# Surrogate-model predictions for materials that may not exist

KMg3F9 (P6/mmm)
functional: ML-r²SCAN
reflectance (650 nm): 27.2 %

Sc2SiNiBRh5 (Immm)
functional: ML-r²SCAN
reflectance (650 nm): 53.8 %

La2Pt6Si (P-3m1)
functional: ML-r²SCAN
reflectance (650 nm): 53.9 %

Hf3Co2Au (P4/mmm)
functional: ML-r²SCAN
reflectance (650 nm): 47.0 %

Sr2AgZn (R3m)
functional: ML-r2SCAN+rVV10
reflectance (650 nm): 72.9 %

Pd2Sn (P-3m1)
functional: ML-r²SCAN
reflectance (650 nm): 60.6 %

Ti6RhPd (I4/mmm)
functional: ML-r²SCAN
reflectance (650 nm): 61.1 %

HfZrVSn4GeAu2 (P4mm)
functional: ML-r²SCAN
reflectance (650 nm): 58.0 %

La3ZrTe5 (P63/mcm)
functional: ML-r2SCAN+rVV10
reflectance (650 nm): 28.9 %

Y3V6Ge4 (Pbam)
functional: ML-r²SCAN
reflectance (650 nm): 50.8 %

Pd2ZrSe3 (P21/m)
functional: ML-r2SCAN+rVV10
reflectance (650 nm): 27.5 %

BaLaMg6 (Amm2)
functional: ML-r²SCAN
reflectance (650 nm): 68.3 %

Y2OsZn6 (P-6m2)
functional: ML-r²SCAN
reflectance (650 nm): 60.3 %

ScRhIrZn (F-43m)
functional: ML-r²SCAN
reflectance (650 nm): 57.0 %

Pt4Ge5 (Pnma)
functional: ML-r²SCAN
reflectance (650 nm): 54.3 %

LaCoSi4 (Pmma)
functional: ML-r²SCAN
reflectance (650 nm): 55.3 %